Neural-network predictions for materials that may not exist:

When the (001) surface of SrNiZn3 (Cmcm) is calculated with ML-r2SCAN meta-GGA, the electron work function is 3.3 eV.

When a film of Pt3Si on AlGaAs2 (001) is calculated with ML-r2SCAN meta-GGA, the interfacial energy is 0.2 J/m2.